Y4Rh3Pt9 (I4/mmm) by ML-r²SCAN -> free-carrier plasma frequency 3.42 eV
Co3Al2B2 (Cmmm) by ML-r²SCAN -> electron-phonon resistivity at 300 K 22.7 μΩ-cm
Ca2Nd8Al2As2O3 (I4/mmm) by ML-r2SCAN+rVV10 -> bulk modulus B0 77 GPa
Ta2NiBe3 (R-3m) by ML-r²SCAN -> E_form -0.26 eV/atom
cubic TlBr(110) on a chalcopyrite AgInTe2(001) substrate by ML-r2SCAN+rVV10 (remark: this method failed a lab check) -> work of separation 0.28 J m⁻²
Pt2RhGa (C2/m) by ML-r²SCAN -> free-carrier plasma frequency 4.29 eV
Zr5GaIn3 (P-3) by ML-PBEsol -> bulk modulus B0 104 GPa
BaCu2S2 (I4/mmm) by ML-r²SCAN -> static k value 22.0